* RuPd2Pt (space group P63/mmc, hexagonal): ML-DFT-r2SCAN B 233 GPa
* Gd2Sc3Ni2 (space group Cmmm, orthorhombic): ML-DFT-r2SCAN B 61 GPa
* Y3HfPt4 (space group I4/mmm, tetragonal): ML-DFT-r2SCAN B 129 GPa
* Ca2Mg12Al7 (space group P-3, trigonal): ML-DFT-r2SCAN B 46 GPa
* SrPtSi (space group Pnma, orthorhombic): ML-DFT-r2SCAN B 81 GPa
* Y2InPt2 (space group Cmmm): ML-DFT-r2SCAN B 98 GPa
* ScReSn3 (space group Cmmm, orthorhombic): ML-DFT-r2SCAN B 90 GPa
* Ca2LiSbS4 (space group Fmm2, orthorhombic): ML-DFT-r2SCAN B 45 GPa